# A fitted model's guesses for known or invented materials

Formula  Symmetry  System  Method  Remark  Result
I-42d MgGeAs2(101) on Fm-3m MgS(100)  -  -  ML-r2SCAN+rVV10  this method failed a lab check  separation work 0.43 J/m^2
SrSnSi  P-6m2  -  ML-r²SCAN  -  electron-phonon resistivity at 300 K 48 μΩ·cm
P63mc InN(11-20) on Cc Ga2Se3(010)  -  -  ML-r2SCAN+rVV10  this method failed a lab check  separation work 1.00 J/m^2
Nb3Au(110)/HfSiO4(110) interface  -  -  ML-r2SCAN+rVV10 with HSE06 band edges  this method failed a lab check  n-SBH 2.04 eV
SrThO3  Pnma  -  ML-HSE06  -  estimated band gap 5.67 eV
AlGaN2(10-10)–VP interface  -  -  ML-r2SCAN with HSE06 band edges  this method failed a lab check  n-SBH 1.67 eV
AlAs1−xSbx (x = 0.4375)/InxAl1−xP (x = 0.5625) heterostructure, strained to InP (001)  -  -  ML-HSE06 + spin-orbit coupling  this method failed a lab check  band offset CBM(In0.5625Al0.4375P) − CBM(AlAs0.5625Sb0.4375) -0.18 eV
amorphous Ti67Zr33 oxide  -  -  ML-r²SCAN  a learned potential made the glass  static dielectric constant 28.6
Bi2WO6  Aea2  Cl on O's site  an ML model of the study of a defect (r2SCAN, against HSE06's band edges)  further charges may be stable  ΔHf of the defect at EF = E_VBM + Eg/2 in its most favorable growth limit 1.01 eV
Nb2Al11V12Cr3Pt2(210) surface  Pc  -  ML-RPBE  -  adsorption energy of atomic oxygen at the GGA-RPBE level -2.17 eV
Al0.9Ba0.1O1.05N0.26–Ge interface  -  -  ML-r2SCAN with hybrid band edges  a learned potential made the glass; this method failed a lab check  electron injection barrier 2.45 eV
MoPt/SiO2  -  -  ML-r²SCAN  a learned potential made the glass  work of separation W_sep without relaxation 0.96 J/m^2
CaY2Sc2ZnSe8  Cmc21  -  ML-r2SCAN+rVV10  -  bulk modulus 56 GPa
melt-quenched amorphous Zr21.4Hf13.7O54.5N10.4  -  -  ML-r2SCAN+rVV10  a learned potential made the glass  mass per unit volume 7.18 g/cm^3
lead manganite  R-3m  -  ML-HSE06  -  estimated band gap 1.60 eV
BaSr2SiB12O23  I23  -  ML-HSE06  without LO-TO splitting  highest phonon wavenumber at q = 0 (without LO–TO splitting) 1533 cm-1
YScZn8SiRh  Cmce  -  ML-r²SCAN  -  E_f -0.41 eV/atom
Tl(0001)/Sc2O3(110) interface  -  -  ML-r2SCAN+rVV10 with HSE06 band edges  -  n-SBH 2.16 eV
MgS/AlAs1−xPx (x = 0.3125) heterostructure, strained to GaAs (001)  -  -  ML-HSE06 + spin-orbit coupling  this method failed a lab check  band offset CBM(AlAs0.6875P0.3125) − CBM(MgS) -0.37 eV
In0.25Ga0.75P0.9375Sb0.0625/Ge heterostructure, strained to Ge (001)  -  -  ML-HSE06 + spin-orbit coupling  this method failed a lab check  band offset CBM(Ge) − CBM(In0.25Ga0.75P0.9375Sb0.0625) -0.21 eV
non-crystalline Se61Ge30Te9  -  -  ML-r2SCAN+D3  a learned potential made the glass  energy of formation (E_form) -0.14 eV/atom
GaSb/CdS1−xTex (x = 0.0625) heterostructure, strained to InP (001)  -  -  ML-HSE06 + spin-orbit coupling  this method failed a lab check  band offset VBM(GaSb) − VBM(CdS0.9375Te0.0625) 1.89 eV
La3BiSe6  Cmc21  -  ML-HSE06  -  estimated band gap 1.93 eV
Cs3RbY4Se6S2  R3  -  ML-r²SCAN  -  E_f -2.03 eV/atom